Formula; Space group; Method; Largest squared electromechanical coupling factor for thickness-shear vibration [%]
CdSr₂SbAs; Cmc2₁, #36; ML-r2SCAN+rVV10 and r2SCAN; 3.1
CdMgSe₂; I-42d, #122; ML-r2SCAN+rVV10 and r2SCAN; 3.1
GeAl₂Te₄; I-42m, #121; ML-r2SCAN+rVV10 and PBEsol+U; 0.9
O; C222₁, #20; ML-r2SCAN+rVV10 and r2SCAN; 1.2